ML-DFT-r2SCAN gives CrFeO₁₃Sr₂Ta₂ [P1] a largest site-resolved magnetic moment of 3.10 μ_B.
ML-DFT-r2SCAN predicts that Ga₂Hf₆P [P6̄2m] has a crystallographic density Dx of 12.0 g/cm³.
ML-DFT-r2SCAN gives BiRh₅Zn₂ [I4/mmm] an elastic modulus c11 of 290 GPa.
ML-DFT-r2SCAN gives bismuth niobate [C2/c] an upper limit of the phonon spectrum of 832 cm⁻¹.
ML-DFT-r2SCAN gives SrB5O7Cl3 [Cmc21] a binding energy of the electron polaron of 168 meV.
ML-r2SCAN+U predicts that copper titanate [Pm] has a predicted smallest direct band-gap energy Eg,dir of 1.65 eV.
ML-DFT-r2SCAN predicts that CaTb2Si2 [P4/mbm] has an imaginary part of the relative permittivity at 633 nm of 17.4.
ML-r2SCAN with HSE06 band edges gives N_O in tellurium dioxide [P4₁2₁2] (in the growth limit that most favours this defect) (remark: further charges may be stable) an E_f(q = +1, EF = E_VBM) of 2.62 eV.
ML-DFT-r2SCAN gives NiPtTi₂ [P2₁/m] a predicted E_gap with SO coupling of 0.00 eV.
ML-r2SCAN+rVV10 predicts that Al₂SSe₂ [C2/m] (evaluated at temperature T = 300 K) has a coherences' conductivity κC as a percentage of total lattice thermal conductivity of 2.6.
ML-r2SCAN+rVV10 gives Al₂NaNi [Fm3̄m] an electronic density of states at the Fermi level N(EF) of 0.327 per eV per atom.
ML-DFT-r2SCAN predicts that gadolinium oxynitrate [P6̄2c] has a net magnetization of 0.000 μB/atom.
ML-DFT-r2SCAN gives KPdSn₃ [I4mm] a ρλ along the worst axis of 26.1 ×10⁻¹⁶ Ω m².
ML-r2SCAN+rVV10 gives Ba₂RhSe₃Te [Pmma] a transverse acoustic velocity of 1.80 km/s.
ML-r2SCAN+rVV10 and r2SCAN predicts that Cl₂CsISn₂ [P2₁/m] has an electron effective mass including polaronic renormalisation of 0.67 m₀.
ML-r2SCANh predicts that Ag31(TeI)(SO4)8Te7 [P1] has a net magnetization of 0.000 μB/atom.